This document contains no calculations or measurements, only machine-learned estimates of what each named method would give. Some random noise has been added.

We report the ML-DFT (r2SCAN) energy of segregation (dopant at the optimal interface site minus dopant in the semiconductor) for P on a host lattice site at the interface between Pt<sub>7</sub>Cu (relaxed from COD 9017665) and Si(110) (remark: an idealized interface) as -1.1 eV.
If ML-DFT (r2SCAN) is used for interstitial Sc at the ZrH/Si(110) interface (remark: an idealized interface), the resulting interfacial segregation energy is about -2.74 eV.
Turning to the Sc interstitial at the Si(001) face beneath a layer of TaMoN (relaxed from COD 1525430) (remark: an idealized interface), the ML-DFT (r2SCAN) energy of segregation (dopant at the optimal interface site minus dopant in the semiconductor) amounts to about -2.47 eV.
Estimated relaxed separation work for Ru(0001) on SrF<sub>2</sub>(110) with 8.5e14 Si atoms per square centimetre between them (remark: not checked against measurements) (ML-DFT (r2SCAN)): 0.22 J m-2.
The short answer is that the ML-DFT (r2SCAN) segregation energy (final minus initial energy as the dopant leaves the semiconductor interior for the best interface site) for Ti<sub>5</sub>Sn<sub>3</sub> (relaxed from COD 1541129) on Si(001) with Mg at a site normally held by Si at the interface (remark: an idealized interface) is about -2.7 eV.
The value we adopt for the ML-hybrid DFT (HSE06) binding energy (positive if they attract) (between neutral defects) of a Cr–Si defect pair (Cr(W)–Si(Se)) in 2H-WSe2 is about 0.8 eV.
For the association energy (positive means attraction) for neutral pair from neutral constituents for the Nb interstitial next to a Se-for-Si substitution in zincblende SiGe (compositionally ordered alloy), the ML-hybrid DFT (HSE06) value is about 1.0 eV.
